These calculated values have been blurred a little, so none is exact

4H-SiC (No. 186), silicon-oxygen pair (Si_C–O_i)
functional: approximate DFT-HSE06
remark: the host may rearrange around Si_C–O_i(+4); Si_C–O_i(+4) may not be converged
binding energy (positive if they attract) (Si_C(+1) + O_i(+1) + 2 h⁺ → Si_C–O_i(+4)): 3.48 eV

diamond cubic Si, boron-cobalt pair (B_Si–Co_i)
functional: approximate DFT-HSE06
binding energy (positive if they attract) (between neutral defects): 1.44 eV

α-Al2O3, carbon-zirconium pair (C_O–Zr_Al)
functional: approximate DFT-HSE06
transition level above valence band (0/-1): 4.88 eV

wurtzite AlN (No. 186), nitrogen-nitrogen pair (N_i–N_i)
functional: approximate DFT-HSE06
remark: the host may rearrange around N_i–N_i(-4); N_i–N_i(-4) may not be converged
transition level below conduction band (-2/-4): 0.39 eV

beta-Ga2O3 (No. 12), germanium-indium pair (Ge_Ga–In_Ga)
functional: approximate DFT-HSE06
binding energy (positive if they attract) (Fermi level at mid-gap): -0.14 eV

GaN (P63mc), H migration by the interstitial mechanism, wurtzite, charge +1
functional: approximate DFT-r2SCAN
migration barrier (within the (0 0 1) plane): 1.58 eV

HfO2 (No. 29), aluminum-titanium pair (Al_Hf–Ti_Hf)
functional: approximate DFT-HSE06
transition level above valence band (-2/-3): 5.23 eV

alpha-quartz SiO2, sulfur-for-oxygen substitution
functional: approximate DFT-HSE06
remark: at or just beyond a band edge in HSE06
transition level above valence band (0/-1): 7.6 eV